Estimates for ideal, clean interfaces

surrogate r2SCAN+rVV10 predicts that Pmmn Cu3Sn(100)/C2/m NbSb2(20-1) has a work of separation of 1.64 J/m². surrogate r2SCAN+rVV10 predicts that Pmmn TaNi3(010)/Fm-3m Rh(110) has a work of separation of 5.41 J/m². surrogate r2SCAN+rVV10 gives Fm-3m SrCl2(111)/C2/m In2Ge2O7(110) a work of separation of 0.51 J/m². surrogate r2SCAN+rVV10 predicts that the MoO2(010) (tugarinovite structure)/La(111) interface (remark: this method has passed no lab check, and failed one on pairs that react) has a work of separation of 3.21 J/m². surrogate r2SCAN+rVV10 gives I41/amd Mo2N(001) on Cmcm CrB(010) a work of separation of 5.92 J/m². surrogate r2SCAN+rVV10 predicts that Fm-3m CsF(100)/F-43m YPtSb(100) has a work of separation of 0.59 J/m². surrogate r2SCAN+rVV10 predicts that Pm-3m HoRh(111)/I4/mcm Ta2B(001) has a work of separation of 4.29 J/m². surrogate r2SCAN+rVV10 predicts that P4/mmm NbIr(110) on P42/nmc HfO2(100) (remark: this method failed a lab check: work of separation) has a work of separation of 2.32 J/m². surrogate r2SCAN+rVV10 predicts that Fd-3m YPt2(110)/Pm-3m ScPt(110) has a work of separation of 3.07 J/m². surrogate r2SCAN+rVV10 gives Fm-3m KCl(100)/Immm CsS(011) a work of separation of 0.18 J/m². surrogate r2SCAN+rVV10 predicts that Fm-3m SnTe(110)/Pnma GdScO3(100) has a work of separation of 0.57 J/m². surrogate r2SCAN+rVV10 predicts that P-3m1 PtSe2(0001)/Pmn21 Cu3PSe4(010) (remark: this method failed a lab check: work of separation) has a work of separation of 0.41 J/m². surrogate r2SCAN+rVV10 gives P41212 TeO2(100)/P212121 BaGeO3(001) a work of separation of 0.67 J/m². surrogate r2SCAN+rVV10 predicts that Pbca PdS2(001)/I-42d ZnGeP2(100) has a work of separation of 0.35 J/m². surrogate r2SCAN+rVV10 gives F-43m ZnSe(111)B/Pnma BaH2(001) a work of separation of 1.46 J/m². surrogate r2SCAN+rVV10 gives Im-3m W(110)/I4/mcm Mo5Si3(100) a work of separation of 4.91 J/m². surrogate r2SCAN+rVV10 gives Pm-3m SmRh(110)/R-3 Pd20Te7(11-20) a work of separation of 2.65 J/m². surrogate r2SCAN+rVV10 gives Cmce CoGe2(110)/F-43m InP(110) (remark: this method failed a lab check: work of separation) a work of separation of 1.71 J/m². surrogate r2SCAN+rVV10 gives Cmce Ga(111)/I4/mmm Pa(110) a work of separation of 2.73 J/m². surrogate r2SCAN+rVV10 gives Pm-3m TbMg(111)/R-3 La4Ti3O12(01-12) (remark: this method failed a lab check: work of separation) a work of separation of 2.04 J/m². surrogate r2SCAN+rVV10 predicts that Pm-3m Ni3Si(110)/P42/mnm ZnF2(101) (remark: this method failed a lab check: work of separation) has a work of separation of 1.21 J/m². surrogate r2SCAN+rVV10 predicts that Fm-3m ZrC(100)/I4/mmm TiGa3(112) has a work of separation of 2.18 J/m². surrogate r2SCAN+rVV10 gives Pm-3m LuPd(100) on P4/mmm FePd(001) a work of separation of 3.35 J/m². surrogate r2SCAN+rVV10 predicts that the B-terminated NbB2(0001) (aluminium diboride structure)/Pt(111) interface (remark: this method has passed no lab check, and failed one on pairs that react) has a work of separation of 4.05 J/m². surrogate r2SCAN+rVV10 predicts that P4/nmm Ta2Se(001)/Pnma NiSi(001) has a work of separation of 0.93 J/m². surrogate r2SCAN+rVV10 gives Pm-3m ScPt(110)/P6/mmm YSi2(10-11) a work of separation of 2.14 J/m². surrogate r2SCAN+rVV10 gives Pnnm Zr2Se(100)/Fd-3m ZrMo2(110) a work of separation of 2.79 J/m². surrogate r2SCAN+rVV10 predicts that P63/mmc Pm(0001)/Fd-3m Si(111) (remark: this method failed a lab check: work of separation) has a work of separation of 3.3 J/m². surrogate r2SCAN+rVV10 gives Pm-3m MgPd(111)/Pm-3m PdCu3(111) a work of separation of 2.91 J/m². surrogate r2SCAN+rVV10 predicts that Fd-3m LaPt2(110)/Pm-3m HoRh(110) has a work of separation of 2.8 J/m². surrogate r2SCAN+rVV10 predicts that Fd-3m LaPt2(100)/Fm-3m Rh(111) has a work of separation of 3.38 J/m². surrogate r2SCAN+rVV10 predicts that P4132 Nb3Al2C(100)/Pm-3m TiRe(100) has a work of separation of 6.49 J/m².